Properties predicted by machine learning for possibly hypothetical materials (not first-principles results):

According to ML-DD-RSH-CAM with spin-orbit coupling, CaSn₃S₄ (Pm, monoclinic) has a predicted energy band gap of 0.87 eV.
According to ML-r2SCAN meta-GGA, Ta₆ZnAl (P4/mmm, tetragonal) has a predicted energy band gap of 0.00 eV.
According to ML-r2SCAN+rVV10 with HSE06 band edges, a missing indium atom (v_In) in silver indium sulfide (AgInS₂) (I-42d, tetragonal) (remark: further charges may be stable) has a (0/−) defect level above the top of the valence band of 0.73 eV.
According to ML-r2SCAN+U, LiNiF₆ (P2₁/c, monoclinic) has a me* of 10.3 m₀.
At the ML-HSE06 with spin–orbit coupling level, the interface of Cd₀.₄₃₇₅Mg₀.₅₆₂₅S₀.₄₃₇₅Se₀.₅₆₂₅ with InAlAs (In fraction 0.5625), (001) orientation, at the in-plane lattice constant of InP (remark: this method failed a lab check) shows a valence-band offset (Cd₀.₄₃₇₅Mg₀.₅₆₂₅S₀.₄₃₇₅Se₀.₅₆₂₅ minus In₀.₅₆₂₅Al₀.₄₃₇₅As) of -1.35 eV.
At the ML-r2SCAN meta-GGA level, Ac₄Os₆O₁₉ (I23, cubic) shows a shear modulus of 64 GPa.
At the ML-r2SCAN meta-GGA level, Mg₅SeS₄ (C2/m, monoclinic) shows a bulk modulus B0 of 76 GPa.
According to ML-r2SCAN meta-GGA, non-crystalline Al-Si-Y-Bi-O (cation ratio Al:Si:Y:Bi = 68:15:10:7) (remark: a learned potential made the glass) has a static relative permittivity εr of 9.7.
At the ML-HSE06 with spin–orbit coupling level, Al0.1875Ga0.8125N/Mg0.25Cd0.125Zn0.625O on GaN(0001) (remark: this method failed a lab check) shows a conduction-band offset (Mg₀.₂₅Cd₀.₁₂₅Zn₀.₆₂₅O minus Al₀.₁₈₇₅Ga₀.₈₁₂₅N) of -0.60 eV.
According to ML-r2SCAN, quasi-harmonic to first order, TiC₃N₂ (P312, trigonal) has a r²SCAN orientation-averaged coefficient of linear thermal expansion at 300 K of 6.4 10⁻⁶/K.
According to ML-r2SCAN meta-GGA, NbGa₂Al (I-4m2, tetragonal) has a shear modulus of 107 GPa.
At the ML-RPBE level, TaVAu(001) (P4/nmm, tetragonal) shows a RPBE adsorption energy of OOH of 4.00 eV.